Surrogate-model predictions

tetragonal Cu₂ZnSiTe₄(110)/cubic CsAu(110) interface | ML-r²SCAN+rVV10 | work of separation: 0.67 J/m²
cubic LaCd(100)/rhombohedral GaF₃(01-12) interface | ML-r²SCAN+rVV10 (remark: this method failed a lab check: work of separation) | work of separation: 2.83 J/m²
R-3m Bi(0001) on P-3m1 Mg3Sb2(0001) | ML-r²SCAN+rVV10 (remark: this method failed a lab check: work of separation) | work of separation: 0.58 J/m²
cubic ThN(111)/hexagonal LiPd(0001) interface | ML-r²SCAN+rVV10 | work of separation: 3.84 J/m²
Ag(001) on a W₂C(101) (ζ-Fe2N type) substrate | ML-r²SCAN+rVV10 (remark: this method has passed no lab check, and failed one on pairs that react) | work of separation: 2.63 J/m²
orthorhombic LaRh(010)/cubic Al(100) interface | ML-r²SCAN+rVV10 | work of separation: 2.66 J/m²
monoclinic Pd₇Se₂(001)/monoclinic ZrS₃(001) interface | ML-r²SCAN+rVV10 (remark: this method failed a lab check: work of separation) | work of separation: 0.71 J/m²